Ba4Fe4Te2Ru3O20 (P21) by ML-r²SCAN+U shifted to the HSE06 gap → refractive index at 589 nm 2.40